- VCrP<sub>2</sub> in Pmc2<sub>1</sub>, neutral P vacancy defect (Va<sub>P</sub>), phosphorus chemical potential at its upper limit: ML-r²SCAN E<sub>form</sub> 3.0 eV
- P-1 In<sub>4</sub>Sn<sub>3</sub>O<sub>12</sub> (001) covered by Pm-3m CsCl (110): ML-r²SCAN+rVV10 with HSE06 band edges valence band lineup (CsCl measured from In<sub>4</sub>Sn<sub>3</sub>O<sub>12</sub>) 0.0 eV
- La<sub>27</sub>In<sub>12</sub>PSe<sub>11</sub>S<sub>3</sub> in R-3m: ML-r²SCAN+rVV10 G-modulus 30 GPa
- Ta<sub>14</sub>N<sub>14</sub>H in P-6, (10-10) surface: ML-r²SCAN electron work function 4.6 eV
- Fm-3m LaTe (100) on top of R-3m RbSmSe<sub>2</sub> (0001): ML-r²SCAN+rVV10 (remark: this method failed a lab check) work of separation (WoS) 0.2 J/m2
- F-43m CdS (110) on top of F-43m BP (110): ML-r²SCAN+rVV10 (remark: this method failed a lab check) work of separation (WoS) 1.0 J/m2
- h-BN monolayer in contact with Fe (100): ML-r²SCAN+rVV10 work per unit area to rigidly separate the interface 0.8 J/m2
- HfTaFe<sub>2</sub>BiO<sub>9</sub> in C2/m: ML-r²SCAN+U (remark: without LO-TO splitting) maximum zone-center phonon frequency (no LO-TO splitting) 819 1/cm